compound & space group & theory & sunlight absorbed by an opaque piece [%] \\
\hline
ScAu$_2$ intermetallic & I4/mmm, No. 139 & ML-DFT (r2SCAN) & 50.1 \\
Mg$_2$Mn$_3$V$_{15}$Rh$_{13}$Au & F-43m, No. 216 & ML-DFT (r2SCAN) & 36.6 \\
Ca2Mg15In2 & R-3m & ML-DFT (r2SCAN) & 20.0 \\
Ti$_7$CoB$_3$N$_8$ & I4/mmm, No. 139 & ML-DFT (r2SCAN) & 42.4 \\
Zr2AgAl & Aem2 & ML-DFT (r2SCAN) & 43.9 \\
MnRhP2 & Cmcm & ML-DFT (r2SCAN) & 47.7 \\
lanthanum yttrium selenide (LaY$_3$Se$_4$) & Cmmm, No. 65 & ML-r²SCAN+rVV10 & 32.9 \\
NiGaAl intermetallic & Pnma, No. 62 & ML-DFT (r2SCAN) & 37.3 \\
vanadium nickel nitride (V$_2$NiN) & P6$_3$/mmc, No. 194 & ML-DFT (r2SCAN) & 37.4 \\
Nd5Co21Ni4 & P6/mmm & ML-DFT (r2SCAN) & 36.3 \\
Y$_2$Sc$_4$Pd$_3$Rh$_3$ intermetallic & Pm, No. 6 & ML-DFT (r2SCAN) & 43.2 \\
Ca$_4$Pt$_5$Au$_2$ intermetallic & P2/m, No. 10 & ML-DFT (r2SCAN) & 45.3 \\